A fitted model's guesses for possibly hypothetical materials (not calculations)

We ran ML-r²SCAN+U and HSE06 on the molybdenum bismuth oxide MoBi₂O₆ [Pbcn, No. 60] and found that its ε_inf is 5.91.
When NaSr2Ga2ReSi3O15 [C2] is calculated with ML-r²SCAN, the ε_inf is 3.29.
We ran ML-r²SCAN on SrYAuSe2S [Cmcm] and found that its ε_inf is 7.27.
We ran ML-r²SCAN on BeGa₂Si₂O₈ [I4₁/acd, No. 142] and found that its high-frequency dielectric constant ε∞ (r2SCAN) is 3.23.
We ran ML-r²SCAN+U and HSE06 on KSrMnO4 [Pnma] and found that its ε_inf is 3.21.
We ran ML-HSE06 on C₁₆H₁₂N₂O₅ [P-1, No. 2] and found that its ε_inf is 3.09.
When RbSm(CO₃)₂ [C2/c, No. 15] is calculated with ML-r²SCAN, the ε_inf is 2.72.
We ran ML-HSE06 on the strontium bismuth nickel oxide Sr₂BiNiO₆ [I4/m, No. 87] and found that its ε_inf is 6.62.
We ran ML-r²SCAN on Nd3SmPa4O16 [P-4m2] and found that its ε_inf is 4.98.
When NiGeTeO₆ [P-31c, No. 163] is calculated with ML-r²SCAN+U and HSE06, the ε_inf is 3.84.
We ran ML-PBEsol+U on CsMg₄P₃O₉ [P-1, No. 2] and found that its ε_inf is 2.76.
When Al₇Si₄As₇ [P3m1, No. 156] is calculated with ML-r²SCAN, the high-frequency dielectric constant ε∞ (r2SCAN) is 9.2.
When TlFeMo2O8 [P-3] is calculated with ML-r²SCAN+U and HSE06, the ε_inf is 3.73.
When C₄H₆N₁₁NaO₂ [C2/c, No. 15] is calculated with ML-HSE06, the ε_inf is 2.68.
When HfMn₂SiF₁₂ [P2/c, No. 13] is calculated with ML-r²SCAN+U and HSE06, the ε_inf is 2.12.
When the strontium indium rhodium oxide Sr₃InRhO₆ [R-3c, No. 167] is calculated with ML-r²SCAN, the ε_inf is 4.46.